Estimates from a network trained on simulations for materials that may not exist (not calculations)

Formula & Space group & Functional & ρ × λ (worst axis) [×10⁻¹⁶ Ω m²] \\
\hline
V4Mn2Ga3C3 & C2/c & ML-r2SCAN & 56 \\